Estimates for ideal, clean interfaces

Formula & Theory & Remark & Work of separation [J/m²] \\
\hline
IrO₂ (101)/Ca (001) interface & estimated r2SCAN+rVV10 & this method has passed no lab check, and failed one on pairs that react & 3.74 \\
ZnO (10-10) [P6₃mc] on a CdGeAs₂ (100) [I-42d] substrate & estimated r2SCAN+rVV10 & - & 1.04 \\
C (0001) [P6₃/mmc] on a Te (10-10) [P3₁21] substrate & estimated r2SCAN+rVV10 & this method failed a lab check: work of separation & 0.24 \\
PdCoO₂ (01-12) [R-3m] on a Nb₂Se₃ (10-1) [P2₁/m] substrate & estimated r2SCAN+rVV10 & - & 0.66 \\
MgTiO₃ (0001)/Cr (110) interface & estimated r2SCAN+rVV10 & this method failed a lab check: a work of adhesion's change between two substrates & 1.01 \\
R-3m NaLuS2(0001) on P-3m1 Tm2O2S(0001) & estimated r2SCAN+rVV10 & - & 0.55 \\
Ta (111) [Im-3m] on a Nb₆C₅ (110) [C2/m] substrate & estimated r2SCAN+rVV10 & - & 5.37 \\
WSi₂ (110) [I4/mmm] on a Sr₃As₄ (010) [Fdd2] substrate & estimated r2SCAN+rVV10 & this method failed a lab check: work of separation & 1.5 \\